compound & space group & functional & estimated E$_{gap}$ with SO coupling [eV] \\
\hline
Fe$_{22}$H$_{38}$O$_{6}$ & P1, #1 & ML-HSE06 & 1.5 \\
AgAl$_{3}$As$_{2}$S$_{2}$ & P$\bar{4}$m2, #115 & ML-HSE06+D3 & 2.4 \\